Estimates for ideal, clean interfaces

Y(0001) coating on NiSi(011) | surrogate r²SCAN+rVV10 (remark: this method has passed no lab check, and failed one on pairs that react) | interface separation energy 3.46 J/m^2
Pnma Ni2Ge(100) on I-4 Ti3Ge(110) | surrogate r²SCAN+rVV10 | work of separation per unit area 3.23 J/m^2
rhombohedral Mo₃Te₄(101̄1) on a tetragonal BaHBr(001) substrate | surrogate r²SCAN+rVV10 (remark: this method failed a lab check: work of separation) | work of separation per unit area 0.28 J/m^2
cubic TlCl(100) on a cubic Cu₃TaS₄(100) substrate | surrogate r²SCAN+rVV10 | work of separation per unit area 0.6 J/m^2
Fm-3m VN(100) on Pm-3m LuMg(110) | surrogate r²SCAN+rVV10 | work of separation per unit area 2.55 J/m^2
Pm-3m FeRh(110) on P-3m1 CaCd2P2(10-11) | surrogate r²SCAN+rVV10 (remark: this method failed a lab check: work of separation) | work of separation per unit area 1.88 J/m^2
Pm-3n Nb3Ge(100) on P-3m1 La2O3(01-11) | surrogate r²SCAN+rVV10 (remark: this method failed a lab check: work of separation) | work of separation per unit area 1.6 J/m^2
R-3m PdCoO2(0001) on P4/nmm BaZrN2(001) | surrogate r²SCAN+rVV10 (remark: this method failed a lab check: work of separation) | work of separation per unit area 2.41 J/m^2
cubic AlAs(110) on a trigonal Se(101̄0) substrate | surrogate r²SCAN+rVV10 | work of separation per unit area 0.52 J/m^2
R-3m RbTbS2(0001) on Fddd BaAu2P4(001) | surrogate r²SCAN+rVV10 | work of separation per unit area 0.25 J/m^2
tetragonal ZnCN₂(100) on a tetragonal CaGeN₂(101) substrate | surrogate r²SCAN+rVV10 | work of separation per unit area 1.82 J/m^2
hexagonal ZrB₂(0001) on a cubic Ir(100) substrate | surrogate r²SCAN+rVV10 | work of separation per unit area 6.91 J/m^2
Fm-3m Ir(111) on Fddd TiSi2(010) | surrogate r²SCAN+rVV10 | work of separation per unit area 5.19 J/m^2
TiN(001) coating on Si-terminated La₂SiO₅(010) | surrogate r²SCAN+rVV10 (remark: this method failed a lab check: a work of adhesion's change between two substrates) | interface separation energy 1.09 J/m^2
cubic ZrC(100) on an orthorhombic ScGe(010) substrate | surrogate r²SCAN+rVV10 | work of separation per unit area 1.84 J/m^2
cubic Co(110) on a cubic RbCaF₃(100) substrate | surrogate r²SCAN+rVV10 (remark: this method failed a lab check: work of separation) | work of separation per unit area 0.55 J/m^2
cubic NaBr(110) on a cubic MgTe₂(110) substrate | surrogate r²SCAN+rVV10 | work of separation per unit area 0.35 J/m^2
cubic CuBr(111)A on a trigonal AgScSe₂(0001) substrate | surrogate r²SCAN+rVV10 | work of separation per unit area 0.73 J/m^2
orthorhombic Ta₃S₂(010) on a trigonal CaMg₂Bi₂(101̄1) substrate | surrogate r²SCAN+rVV10 (remark: this method failed a lab check: work of separation) | work of separation per unit area 0.53 J/m^2
tetragonal LuVO₄(110) on a tetragonal MgGeP₂(100) substrate | surrogate r²SCAN+rVV10 | work of separation per unit area 0.89 J/m^2
Na(110) coating on ε-TaN-structured TaN(101̄1) | surrogate r²SCAN+rVV10 (remark: this method has passed no lab check, and failed one on pairs that react) | interface separation energy 1.42 J/m^2
cubic K(100) on an orthorhombic Cr₃C(011) substrate | surrogate r²SCAN+rVV10 | work of separation per unit area 0.97 J/m^2
orthorhombic Fe₃Al₂Si₄(010) on a cubic YbHg(110) substrate | surrogate r²SCAN+rVV10 | work of separation per unit area 2.58 J/m^2
rhombohedral Ba₃P₂O₈(0001) on a monoclinic NiPS₃(001) substrate | surrogate r²SCAN+rVV10 | work of separation per unit area 0.37 J/m^2
hexagonal Co(101̄0) on a cubic InP(110) substrate | surrogate r²SCAN+rVV10 (remark: this method failed a lab check: work of separation) | work of separation per unit area 2.1 J/m^2
cubic GaAs(110) on an orthorhombic SrHfO₃(010) substrate | surrogate r²SCAN+rVV10 | work of separation per unit area 0.85 J/m^2
orthorhombic CuSe₂(001) on an orthorhombic GdAlO₃(110) substrate | surrogate r²SCAN+rVV10 (remark: this method failed a lab check: work of separation) | work of separation per unit area 0.76 J/m^2
R-3m PtCoO2(0001) on F-43m GaSb(111)B | surrogate r²SCAN+rVV10 (remark: this method failed a lab check: work of separation) | work of separation per unit area 4.2 J/m^2
Fm-3m TiN(100) on Pm-3m BaMoO3(111) | surrogate r²SCAN+rVV10 | work of separation per unit area 2.21 J/m^2
hexagonal Ti₃SiC₂(101̄2) on a hexagonal VB₂(101̄2) substrate | surrogate r²SCAN+rVV10 | work of separation per unit area 4.29 J/m^2
Fm-3m Rh(111) on Fd-3m PrPt2(100) | surrogate r²SCAN+rVV10 | work of separation per unit area 3.87 J/m^2
monoclinic Pt₃Si(111̄) on a monoclinic MoO₂(100) substrate | surrogate r²SCAN+rVV10 | work of separation per unit area 2.3 J/m^2